Estimates, from a fitted model

# ML-estimated total thermal conductivity [W/(m K)]; ML-estimated compression modulus [GPa]; ML-estimated melting point [K]
Ga₂CuGe₂Te₈ | 1.25 33.1 871
CsScTe₂ | 1.16 29.1 1462
CsZnSbSe3 | 0.56 18.3 923
In₂GeSe (No. 122) | 2.76 51 829
Li₁.₅₈₄Ag₀.₃Ni₀.₀₃₈₄O | 3.63 77 1253
Al₀.₉₄In₀.₀₆N | 26.8 200 2469
NaZnSn2As2P | 1.15 41.1 894
In₀.₇Al₀.₃N | 21.8 153 1862
CrIn₂Sb₂ | 1.69 50.0 899
AgO3Ru | 2.93 118 1125
Tb₃ErH₆Br₆ | 1.93 31.1 1101
SrLu₂Se₄ | 1.75 60 1848
Cd₄FeNiGe₃ | 11.1 90 862
TmSbPt | 3.01 128 2011
As₃PtSe₆ | 2.01 29.5 762
Nd₃Al₅O₁₂ | 8.3 177 2121